Surrogate-model predictions

surrogate r2SCAN+rVV10 predicts that P6/mmm VB2(10-12) on Fm-3m GeTe(100) (remark: this method failed a lab check: work of separation) has an ideal work of separation of 2.45 J/m².
surrogate r2SCAN+rVV10 gives CuPd(110) on N-ended Ti3AlN(001) (antiperovskite structure) (remark: this method has passed no lab check, and failed one on pairs that react) an ideal work of separation of 3.25 J/m².
surrogate r2SCAN+rVV10 predicts that Fm-3m VH2(111) on Pm-3m RbCaF3(110) (remark: this method failed a lab check: work of separation) has an ideal work of separation of 0.66 J/m².
surrogate r2SCAN+rVV10 predicts that Sb(0001)/Ta2Si(112) (remark: this method has passed no lab check, and failed one on pairs that react) has an ideal work of separation of 1.58 J/m².
surrogate r2SCAN+rVV10 gives Fd-3m TiW(111) [bcc (111)] on Pnnm InS(010) (remark: this method failed a lab check: work of separation) an ideal work of separation of 3.69 J/m².
surrogate r2SCAN+rVV10 gives Pnma CoB(001) on P63/mmc Ti3SiC2(0001) an ideal work of separation of 5.95 J/m².
surrogate r2SCAN+rVV10 gives I4/mmm SrGa4(112) on Fd-3m Ti2C(100) an ideal work of separation of 2.37 J/m².
surrogate r2SCAN+rVV10 predicts that cubic SnTe(110) covered by cubic KBr(110) has an ideal work of separation of 0.45 J/m².
surrogate r2SCAN+rVV10 predicts that orthorhombic CaZrO3(100) covered by palmierite-type Ba3V2O8(01-12) has an ideal work of separation of 1.23 J/m².
surrogate r2SCAN+rVV10 predicts that B20 PdGa(110) covered by Td-WTe2(001) has an ideal work of separation of 0.88 J/m².
surrogate r2SCAN+rVV10 predicts that orthorhombic BaZnF4(110) covered by trigonal Sm2O2S(01-11) has an ideal work of separation of 1.06 J/m².
surrogate r2SCAN+rVV10 gives Chevrel-phase Mo3Te4(01-12) covered by cubic Sr3SnO(110) an ideal work of separation of 1.04 J/m².
surrogate r2SCAN+rVV10 gives hexagonal Ti(0001) covered by tetragonal Co2B(211) an ideal work of separation of 5.34 J/m².
surrogate r2SCAN+rVV10 gives Pnma PtGe(011) on P6/mmm SrPd5(10-10) an ideal work of separation of 3.09 J/m².
surrogate r2SCAN+rVV10 gives rhombohedral ZnPdF6(01-12) covered by cubic SrMnO3(111) an ideal work of separation of 1.54 J/m².
surrogate r2SCAN+rVV10 gives tetragonal Mo2B(211) covered by α-V3S(101) an ideal work of separation of 4.51 J/m².